Approximate values from a learned model for materials that may not exist (not simulated directly).

ML-DFT-r2SCAN run on Hg2Ir2O7 [Fd-3m], neutral O vacancy, O-rich finished: E_f = 0.8 eV
ML-DFT-r2SCAN run on La3Pd2Pt [Cmmm], V_Pt^{0} defect, at the Pt-rich extreme finished: E_f = 2.5 eV
ML-DFT-r2SCAN run on Zr4TaGa3C6 [P3m1], V_Ta^{0} defect, at the Ta-rich extreme finished: E_f = 4.9 eV
ML-DFT-r2SCAN run on Be2TiSe6 [C2/m], V_Ti^{0} defect, at the Ti-rich extreme finished: E_f = 6.0 eV
ML-r2SCAN+rVV10 run on KBN2H6 [P2_1], V_N^{0} defect, at the N-rich extreme finished: E_f = 2.9 eV
ML-r2SCAN+rVV10 run on TaTe3 [P21/m], neutral Te vacancy, Te-rich finished: E_f = 1.1 eV
ML-DFT-r2SCAN run on Ti4CSi3 [P2_1/m], V_Ti^{0} defect, at the Ti-rich extreme finished: E_f = 3.8 eV
ML-DFT-r2SCAN run on ScTa2C3 [Amm2], V_C^{0} defect, at the C-rich extreme finished: E_f = 0.4 eV
ML-DFT-r2SCAN run on LaBN2 [R-3c], V_N^{0} defect, at the N-rich extreme finished: E_f = 4.3 eV
ML-DFT-r2SCAN run on YIrO3 [Pnma], V_O^{0} defect, at the O-rich extreme finished: E_f = 3.8 eV
ML-DFT-r2SCAN run on HgZnSi2As4 [I-4], V_Zn^{0} defect, at the Zn-rich extreme finished: E_f = 2.2 eV
ML-DFT-r2SCAN run on BaAu2InSn [P321], V_Ba^{0} defect, at the Ba-rich extreme finished: E_f = 3.7 eV
ML-r2SCAN+U run on CaV4O11 [P-1], v_O^{0} defect, at the O-rich extreme finished: E_f = 1.9 eV
ML-DFT-r2SCAN run on YIrAl [Pnma], V_Al^{0} defect, at the Al-rich extreme finished: E_f = 2.6 eV
ML-DFT-r2SCAN run on Ag2HfGeO5 [Pna2_1], V_O^{0} defect, at the O-rich extreme finished: E_f = 3.1 eV
ML-r2SCAN+rVV10 run on Bi2TeS5 [Cmcm], V_S^{0} defect, at the S-rich extreme finished: E_f = 0.4 eV
ML-DFT-r2SCAN run on Hf5V6SO24 [P6_3/m], v_O^{0} defect, at the O-rich extreme finished: E_f = 4.6 eV
ML-DFT-r2SCAN run on Au2Ni5GeB2 [P4/mbm], neutral Ni vacancy, Ni-rich finished: E_f = 0.8 eV
ML-DFT-r2SCAN run on Y2CSe [R3m], V_Se^{0} defect, at the Se-rich extreme finished: E_f = 4.2 eV
ML-DFT-r2SCAN run on β-Zr2O(PO4)2, V_O^{0} defect, at the O-rich extreme finished: E_f = 4.7 eV
ML-DFT-r2SCAN run on Ca4Ge2N3 [R-3m], V_Ge^{0} defect, at the Ge-rich extreme finished: E_f = 1.7 eV
ML-DFT-r2SCAN run on Y3Th15Sn4Pt [P3_121], V_Pt^{0} defect, at the Pt-rich extreme finished: E_f = 3.6 eV
ML-DFT-r2SCAN run on HfAl [P4/mmm], V_Hf^{0} defect, at the Hf-rich extreme finished: E_f = 2.4 eV
ML-DFT-r2SCAN run on EuMn2Sn2 [I4/mmm], V_Sn^{0} defect, at the Sn-rich extreme finished: E_f = 2.0 eV
ML-r2SCAN+rVV10 run on CaSb4Te7 [P-3m1], neutral Sb vacancy, Sb-rich finished: E_f = 0.9 eV
ML-DFT-r2SCAN run on SmB2C2 [P4/mbm], V_Sm^{0} defect, at the Sm-rich extreme finished: E_f = 3.5 eV
ML-r2SCAN+rVV10 run on Ag2HgSnO4 [I-42m], V_Ag^{0} defect, at the Ag-rich extreme finished: E_f = 0.8 eV
ML-DFT-PBEsol run on TaPd5Zn [P4/mmm], V_Pd^{0} defect, at the Pd-rich extreme finished: E_f = 1.8 eV
ML-r2SCAN+rVV10 run on C15H15FN2O2 [P-1], neutral N vacancy, N-rich finished: E_f = 1.7 eV
ML-DFT-r2SCAN run on Ba3Si9B36C [R3m], V_C^{0} defect, at the C-rich extreme finished: E_f = 4.5 eV
ML-DFT-r2SCAN run on Cd2SnS4 [I-4], V_S^{0} defect, at the S-rich extreme finished: E_f = 1.8 eV
ML-r2SCAN+rVV10 run on InSnI4 [P1], neutral Sn vacancy, Sn-rich finished: E_f = 1.2 eV